ZrPd4Al3 [R-3m] by ML-DFT (r2SCAN) => ρλ 11 ×10⁻¹⁶ Ω m²
Ni₆Pt₆Sc [Immm, No. 71] by ML-DFT (r2SCAN) => ρλ 12 ×10⁻¹⁶ Ω m²
FeSn₂Zr₆ [P-62m, No. 189] by ML-DFT (r2SCAN) => ρλ 17 ×10⁻¹⁶ Ω m²
Y2Ag4Cr3As [P-4m2] by ML-DFT (r2SCAN) => ρλ 28 ×10⁻¹⁶ Ω m²
Ag₂La₃Sn [Cmmm, No. 65] by ML-DFT (r2SCAN) => ρλ 21 ×10⁻¹⁶ Ω m²
Pd₂Pt₃Sr₄ [C2/m, No. 12] by ML-DFT (r2SCAN) => ρλ 37 ×10⁻¹⁶ Ω m²
AlCo₈Fe₄Ge₃ [R-3m, No. 166] by ML-DFT (r2SCAN) => ρλ 16 ×10⁻¹⁶ Ω m²
Pt₃Sr₅ [Im-3m, No. 229] by ML-DFT (r2SCAN) => ρλ 43 ×10⁻¹⁶ Ω m²